Estimated by a model fitted to DFT

Task: estimate the estimated r²SCAN+rVV10 result for a V2C(010)/SmRh(110) stack.
Answer: work of separation 3.5 J/m²

Q: What does estimated r²SCAN+rVV10 give for I4/mcm TiSb2(112) on P63/mmc Co(10-11)?
A: The work of separation is 3.04 J/m².

Task: estimate the estimated r²SCAN+rVV10 result for a Cr3C2(100)/CuS2(100) stack.
Answer: work of separation 3.65 J/m²

Q: What does estimated r²SCAN+rVV10 give for P-3m1 CaMg2As2(0001) on P63/mmc BN(0001)?
A: The work of separation is 0.35 J/m².

Task: estimate the estimated r²SCAN+rVV10 result for a MnAl(001)/ZnGa2O4(100) stack (remark: this method failed a lab check: work of separation).
Answer: work of separation 3.26 J/m²

Task: estimate the estimated r²SCAN+rVV10 result for a V(110)/BaZrN2(001) stack (remark: this method failed a lab check: work of separation).
Answer: work of separation 0.91 J/m²

Task: estimate the estimated r²SCAN+rVV10 result for Pnma PtSi(101) on Fm-3m Co2FeSi(110).
Answer: work of separation 3.69 J/m²

Q: What does estimated r²SCAN+rVV10 give for a FePt(001)/BaO2(001) stack (remark: this method failed a lab check: work of separation)?
A: The work of separation is 3.31 J/m².

Q: What does estimated r²SCAN+rVV10 give for F-43m CuI(110) on P42/mnm GeO2(110)?
A: The work of separation is 0.57 J/m².

Q: What does estimated r²SCAN+rVV10 give for an YRh2(100)/Ti5Si3(0001) stack?
A: The work of separation is 4.37 J/m².

Task: estimate the estimated r²SCAN+rVV10 result for Ni(111) on NiSi(111) (MnP structure) (remark: this method has passed no lab check, and failed one on pairs that react).
Answer: work of separation 4.09 J/m²

Q: What does estimated r²SCAN+rVV10 give for Pm-3m TiIr3(110) on P4/mmm NbIr(101)?
A: The work of separation is 4.99 J/m².

Task: estimate the estimated r²SCAN+rVV10 result for P4/mmm MnPt(101) on Pnma Ir3Si4(100).
Answer: work of separation 3.15 J/m²

Task: estimate the estimated r²SCAN+rVV10 result for a Ni(110)/TeO2(100) stack (remark: this method failed a lab check: work of separation).
Answer: work of separation 1.67 J/m²

Task: estimate the estimated r²SCAN+rVV10 result for a KTbS2(0001)/Bi2O2Se(112) stack.
Answer: work of separation 0.46 J/m²

Task: estimate the estimated r²SCAN+rVV10 result for a FePt(100)/NiSi(111) stack.
Answer: work of separation 4.51 J/m²

Q: What does estimated r²SCAN+rVV10 give for an InSb(110)/CuScS2(11-20) stack?
A: The work of separation is 0.58 J/m².

Q: What does estimated r²SCAN+rVV10 give for a TaB(010)/GeF2(011) stack (remark: this method failed a lab check: work of separation)?
A: The work of separation is 3.31 J/m².

Q: What does estimated r²SCAN+rVV10 give for a Ga2AsP(100) [zincblende (110)]/ScAuSn(110) stack?
A: The work of separation is 1.5 J/m².

Task: estimate the estimated r²SCAN+rVV10 result for a Ni3P(101)/Na2Te(111) stack (remark: this method failed a lab check: work of separation).
Answer: work of separation 0.9 J/m²

Task: estimate the estimated r²SCAN+rVV10 result for P63/mmc WB2(0001) on Pbca HfO2(010) (remark: this method failed a lab check: work of separation).
Answer: work of separation 2.6 J/m²

Task: estimate the estimated r²SCAN+rVV10 result for Pm-3m Sr3SnO(110) on P-3m1 Zr5Te6(11-20).
Answer: work of separation 0.89 J/m²

Task: estimate the estimated r²SCAN+rVV10 result for P6/mmm YB2(11-20) on Pm-3m SrTl(110).
Answer: work of separation 2.06 J/m²

Task: estimate the estimated r²SCAN+rVV10 result for a LaMg3(100)/BeO(10-10) stack (remark: this method failed a lab check: work of separation).
Answer: work of separation 0.95 J/m²